Surrogate-model predictions

{"formula": "Rh(111) bonded to Y-terminated aluminium diboride-structured YB2(0001)", "xc": "surrogate r²SCAN+rVV10", "remark": "this method has passed no lab check, and failed one on pairs that react", "W_sep [J/m2]": 4.29}
{"formula": "C2/m Nb6C5(11-1) on P63/mmc Mg(10-10)", "xc": "surrogate r²SCAN+rVV10", "W_sep [J/m2]": 2.99}
{"formula": "hexagonal TiB2(0001)/zinc-blende AlSb(111)B", "xc": "surrogate r²SCAN+rVV10", "remark": "this method failed a lab check: work of separation", "W_sep [J/m2]": 3.56}
{"formula": "cubic LaMg2(111)/hexagonal Nd(0001)", "xc": "surrogate r²SCAN+rVV10", "W_sep [J/m2]": 1.71}